Within ML-DFT (r2SCAN), the Sr-Ga-Al compound SrGa2Al2 in I4/mmm is found to have an incompressibility of 60 GPa.
Zn2SbPd3As4 in P-4m2 was studied in ML-DFT (r2SCAN), where its incompressibility equals 98 GPa.
Within ML-DFT (r2SCAN), TiSnO3 (titanium tin oxide) in R-3 is found to have an incompressibility of 32.7 GPa.
Zr3ZnCo3SiPt in Cmc2_1 was studied in ML-DFT (r2SCAN), where its incompressibility equals 160 GPa.
Within ML-r2SCAN+U, Cu3Ti3Te8 (copper titanium telluride) in I-42m is found to have an incompressibility of 44.0 GPa.
Within ML-DFT (r2SCAN), Pr4Zn3Cd3Si10 (praseodymium zinc cadmium silicide) in Cmcm is found to have an incompressibility of 83 GPa.
Zr3Cl8F4 in Cmmm was studied in ML-r2SCAN+rVV10, where its incompressibility equals 25.8 GPa.
Within ML-DFT (LDA), the Cu-In compound Cu3In2 in P-3m1 is found to have an incompressibility of 113 GPa.
TiRuSi (titanium ruthenium silicide) in P-62m was studied in ML-DFT-PBEsol, where its incompressibility equals 221 GPa.
AuGe2 (gold germanide) in C2/m was studied in ML-DFT (r2SCAN), where its incompressibility equals 81 GPa.
WMoS8 (tungsten molybdenum sulfide) in P1 was studied in ML-DFT (r2SCAN), where its incompressibility equals 21.6 GPa.
Pd12Ni6Sb in R-3 was studied in ML-DFT (r2SCAN), where its incompressibility equals 176 GPa.
Within ML-DFT (r2SCAN), KCaGd2ScHfO8 in P-421m is found to have an incompressibility of 111 GPa.
Within ML-DFT (r2SCAN), Hf2Zr3Ge5 (hafnium zirconium germanide) in Pnma is found to have an incompressibility of 133 GPa.
the La-Sc-Al compound LaSc4Al5 in P4/mmm was studied in ML-DFT (r2SCAN), where its incompressibility equals 73 GPa.
Within ML-r2SCAN+rVV10, Zn4Se3S in P-4m2 is found to have an incompressibility of 71 GPa.